Surrogate-model predictions

monoclinic ZrO2 (P21/c), extra, interstitial O atom beside Mg in place of one Zr atom | ML-estimated HSE06 (remark: shallow levels aren't counted) | +1/0 thermodynamic level (from VBM): 1 eV
rutile germanium oxide, vanadium interstitial next to a Fe interstitial | ML-predicted HSE06 | binding energy (positive if they attract) (Fe_i(+1) + vanadium_i(+1) → Fe_i–vanadium_i(+2)): 0.48 eV
wurtzite ZnO, complex of Ga in place of one Zn atom and an O atom occupying a Zn site | ML-HSE06 | binding energy (positive if they attract) (Ga_Zn(+1) + O_Zn(+1) → Ga_Zn–O_Zn(+2)): -0.11 eV
α-quartz SiO2, nearest-neighbor pair of a vacancy on the silicon site and iodine at an oxygen site | ML-predicted HSE06 | charge-conserving binding energy for I_O(+1) + v_Si(-1) → I_O–v_Si(0): 7.68 eV
bixbyite Sc2O3, Al on Sc's site next to Li on Sc's site | ML-HSE06 | binding energy (positive if they attract) (Fermi level at mid-gap): 0.21 eV
Ge-I, extra, interstitial manganese atom beside a hydrogen atom at an interstitial site | estimated HSE06 (remark: shallow levels aren't counted) | transition level above valence band (+1/0): 0.28 eV
zinc-blende GaAs, N on As's site next to interstitial Cr | ML-predicted HSE06 | fixed-charge binding energy (q = +2): 0.13 eV
SiC, In_Si bound to a nearest-neighbour Si vacancy in the -2 charge state, 4H | ML-r2SCAN | rate-limiting migration barrier: 3.54 eV
ZnS (F-43m), +3 state of the interstitial Al atom, zinc-blende | ML-predicted r2SCAN | migration barrier: 1.59 eV
wurtzite AlN, first-neighbour pair formed by a single Re atom replacing Al and the K interstitial | ML-predicted HSE06 | binding energy of the complex formed via Re_Al(-1) + K_i(+1) → Re_Al–K_i(0): 1.13 eV
Co (P63/mmc), Te migration by the vacancy mechanism, hcp, on Co's site, paired with a vacancy of Co | surrogate r2SCAN | migration barrier: 1.02 eV
monoclinic HfO2, Na on Hf's site next to interstitial Na | surrogate HSE06 | complex binding energy for total charge -2: 1.37 eV
zinc-blende ZnTe, first-neighbour pair formed by Li at a site normally held by Zn and the Y_Zn substitutional defect | ML-predicted HSE06 | neutral-state association energy: 2.62 eV
MgO (Fm-3m), Cu on the Mg sublattice next to substitutional As on the O site | estimated HSE06 | binding energy evaluated at the conduction band's bottom: 0.5 eV
rutile SnO2, Si on Sn's site next to interstitial Cl | surrogate HSE06 | binding energy (positive if they attract) (Fermi level at the conduction band's bottom): 0.78 eV
α-Al2O3, F_O-P_O complex | estimated HSE06 (remark: shallow levels aren't counted) | CBM-referenced depth of ε(+2/+1): 5.76 eV
wurtzite GaN (P63mc), Br on N's site next to In on Ga's site | estimated HSE06 | binding energy with pair and constituents neutral: 0.14 eV
monoclinic Ga2O3, missing Ga atom beside Li on the Ga site | ML-HSE06 | defect-pair binding energy for Li_Ga(-1) + v_Ga(-1) → Li_Ga–v_Ga(-2): 0.46 eV
beta-Si3N4, complex of one Ti atom in place of a host Si atom and substitutional Ba on the Si site at nearest-neighbour separation | surrogate HSE06 | complex binding energy, Ba_Si(+2) + Ti_Si(0) → Ba_Si–Ti_Si(+2): 0.57 eV
h-BN, nearest-neighbor pair of an Y atom occupying a B site and N substituting for B | surrogate HSE06 (remark: shallow levels aren't counted) | 0/-1 thermodynamic level below the CBM: 1.25 eV
diamond, complex of Al at a C site and Cl at a C site | ML-predicted HSE06 (remark: shallow levels aren't counted) | transition level above valence band (0/-1): 4.49 eV
crystalline InGaZnO4, with Ga and Zn ordered in rows, Be substituting for Ga next to Li substituting for Zn | surrogate HSE06 | binding energy (positive if they attract) (Fermi level at mid-gap): -0.38 eV
rutile TiO2, interstitial Cr atoms, q = +2 | estimated r2SCAN | migration barrier: 1.45 eV
Hf0.5Zr0.5O2 in hafnia's polar orthorhombic form, with Hf and Zr in alternate (001) planes, 1NN complex of S on the O sublattice with Be occupying one Zr site | ML-HSE06 (remark: shallow levels aren't counted) | E(+4/+2) − E_VBM: 1.85 eV